Rough figures, taken from calculations and perturbed at random

| compound | symmetry | system | functional | result |
|---|---|---|---|---|
| diamond cubic silicon | - | (In(Si) + Bi(Si)) complex | approximate hybrid DFT (HSE06) | binding energy (positive if they attract) (Bi_Si(+1) + In_Si(-1) → Bi_Si–In_Si(0)) 1.3 eV |
| beta-gallium oxide | No. 12 | (Si(Ga) + Fe(Ga)) complex | approximate hybrid DFT (HSE06) | binding energy (positive if they attract) (Fermi level at the conduction band's bottom) 0.52 eV |